According to ML-r²SCAN with HSE06 band edges, the point defect W$_{\mathrm{Nb}}$ in double perovskite NbTmBa$_2$O$_6$ (in the growth regime where the defect forms most readily) (remark: further charges may be stable) has a formation energy ΔE$_f$ with the Fermi level at the center of the bandgap of -1.55 eV.
According to ML-r²SCAN+rVV10 with HSE06 band edges, the point defect Co$_{\mathrm{Se}}$ in Hg$_2$Zn$_6$Be$_4$Se$_{11}$S in P$\bar{4}$3m, #215 (remark: further charges may be stable) has a (0/-1) CTL above the VBM of 1.68 eV.
At the ML-HSE06 + spin-orbit coupling level, In$_{0.0625}$Al$_{0.4375}$Ga$_{0.5}$N/InAlN (In content 12.5%), pseudomorphic on Al$_{0.625}$Ga$_{0.375}$N(0001) (remark: this method failed a lab check) shows a ΔE$_v$ (In$_{0.0625}$Al$_{0.4375}$Ga$_{0.5}$N relative to In$_{0.125}$Al$_{0.875}$N) of 0.24 eV.
According to ML-r²SCAN with HSE06 band edges, vanadium at the Mg position in magnesium cyanamide in P6$_3$/mmc, #194 (remark: further charges may be stable) has a (+1/0) CTL above the VBM of 2.18 eV.